Output of a DFT surrogate for materials that may not exist (not first-principles results):

ML-r²SCAN run on KCuCrSe₂S (P2₁/m, #11), Cu_Se–Se_Cu double antisite, charge: 0 finished: energy required to interchange two atoms on nearby lattice sites = 1.97 eV
ML-r2SCAN+rVV10 run on film of Pt(100) on Ta₅In₃(001) [I4/mcm] (remark: this method failed a lab check) finished: work per unit area to separate the interface into two free surfaces = 5.46 J m-2